Surrogate-model predictions

Within surrogate r2SCAN+rVV10, the MgAg(100)/TiAlN₂(001) [rock salt (100)] interface is found to have a work of separation of 1.5 J m-2.
Pnma BaCO3(001) on Pnnm RuAs2(010) was studied in surrogate r2SCAN+rVV10, where its work of separation equals 0.3 J m-2.
the TiAlN₂(110) [rock salt (100)]/FeAl₆(100) interface was studied in surrogate r2SCAN+rVV10, where its work of separation equals 1.8 J m-2.
the MoP(10-11)/TiO(201) interface was studied in surrogate r2SCAN+rVV10, where its work of separation equals 2.8 J m-2.
the Zn₂V₂O₇(021)/Na₃PaF₈(110) interface was studied in surrogate r2SCAN+rVV10, where its work of separation equals 0.6 J m-2.
Within surrogate r2SCAN+rVV10, the CuS₂(110)/Ni₃Se₂(10-11) interface is found to have a work of separation of 0.9 J m-2.
Within surrogate r2SCAN+rVV10, the TaSi₂(0001)/LaOF(101) interface (remark: this method failed a lab check: work of separation) is found to have a work of separation of 1.6 J m-2.
P21/c MoO2(100) on Pnnm PtGe2(010) was studied in surrogate r2SCAN+rVV10, where its work of separation equals 1.2 J m-2.
the WC(10-10)/PbS(110) interface was studied in surrogate r2SCAN+rVV10 (remark: this method failed a lab check: work of separation), where its work of separation equals 1.1 J m-2.
Within surrogate r2SCAN+rVV10, the Ti₂N(210)/Sb₂Te₂Se(0001) interface (remark: this method failed a lab check: work of separation) is found to have a work of separation of 2.4 J m-2.
Within surrogate r2SCAN+rVV10, the TmTl(110)/CoSn₂(110) interface is found to have a work of separation of 1.9 J m-2.
Fm-3m NbN(100) on Immm Na2PtO2(011) was studied in surrogate r2SCAN+rVV10 (remark: this method failed a lab check: work of separation), where its work of separation equals 0.8 J m-2.
Within surrogate r2SCAN+rVV10, the Ti₂C(100)/BiOF(001) interface (remark: this method failed a lab check: work of separation) is found to have a work of separation of 2.2 J m-2.
Within surrogate r2SCAN+rVV10, P63/mcm Zr5Al3C(0001) on P-3m1 La2O2Se(0001) (remark: this method failed a lab check: work of separation) is found to have a work of separation of 1.6 J m-2.
Within surrogate r2SCAN+rVV10, the Cu₂CdGeS₄(010)/hexagonal GaN(10-10) interface is found to have a work of separation of 0.7 J m-2.
the Mo₃Te₄(10-11)/TbHg(110) interface was studied in surrogate r2SCAN+rVV10, where its work of separation equals 1.7 J m-2.
Within surrogate r2SCAN+rVV10, the Ag(111)/SiO₂(101) [I-42d] interface (remark: this method failed a lab check: work of separation) is found to have a work of separation of 1.6 J m-2.
Within surrogate r2SCAN+rVV10, the Fe(100)/KInTe₂(100) interface (remark: this method failed a lab check: work of separation) is found to have a work of separation of 1.5 J m-2.
Within surrogate r2SCAN+rVV10, the TiAl(001)/SrHfO₃(001) interface (remark: this method failed a lab check: work of separation) is found to have a work of separation of 2.3 J m-2.
the RbLuSe₂(0001)/MgTe(11-20) interface was studied in surrogate r2SCAN+rVV10, where its work of separation equals 0.2 J m-2.
Within surrogate r2SCAN+rVV10, R-3m B13C2(0001) on P63/mmc GaSe(0001) (remark: this method failed a lab check: work of separation) is found to have a work of separation of 0.8 J m-2.
Within surrogate r2SCAN+rVV10, P63mc Ru7B3(10-10) on P63/mmc BaAgP(0001) (remark: this method failed a lab check: work of separation) is found to have a work of separation of 2.1 J m-2.
the ThRh₃(100)/Nb₂Se₉(001) interface was studied in surrogate r2SCAN+rVV10 (remark: this method failed a lab check: work of separation), where its work of separation equals 3.3 J m-2.
Within surrogate r2SCAN+rVV10, Pm-3n Mo3Ga(110) on P63/mmc Dy(0001) is found to have a work of separation of 3.6 J m-2.
Within surrogate r2SCAN+rVV10, the TaN(10-10) [P-6m2]/IrO₂(110) interface is found to have a work of separation of 1.8 J m-2.
the Cr₃C(001)/TaAs(001) interface was studied in surrogate r2SCAN+rVV10, where its work of separation equals 5.3 J m-2.
Within surrogate r2SCAN+rVV10, Im-3m Li(100) on F-43m BN(110) (remark: this method failed a lab check: work of separation) is found to have a work of separation of 1.3 J m-2.
the HfTe₂(0001)/NdCuS₂(001) interface was studied in surrogate r2SCAN+rVV10 (remark: this method failed a lab check: work of separation), where its work of separation equals 0.3 J m-2.
Within surrogate r2SCAN+rVV10, P63/mmc ZrNi3(10-10) on Fmmm Rb2P3(111) (remark: this method failed a lab check: work of separation) is found to have a work of separation of 2 J m-2.
Within surrogate r2SCAN+rVV10, the ScSi(111)/MgAg(100) interface is found to have a work of separation of 1.9 J m-2.
Within surrogate r2SCAN+rVV10, R-3m PtCoO2(01-12) on P63mc ZnO(0001)A (remark: this method failed a lab check: work of separation) is found to have a work of separation of 1.6 J m-2.
Pm-3m ScAl3(100) on I4/mcm TiSb2(110) was studied in surrogate r2SCAN+rVV10, where its work of separation equals 1.9 J m-2.